# Neural-network predictions for materials that may not exist (not calculations)

ML-r²SCAN predicts that monoclinic GaAsO4 (gallium orthoarsenate) [P21/c] (remark: without LO-TO splitting) has a top zone-centre optical mode of 892 cm^-1.